Estimates from a network trained on simulations.

crystal	symmetry	theory	result
SrCaS2	P4/nmm	ML-r2SCAN+SOC	conduction spin splitting coefficient α 0.0000 eV Å
NB2TeF5	P21	ML-r2SCAN+rVV10 shifted to the HSE06 gap	refractive index at 589 nm 1.78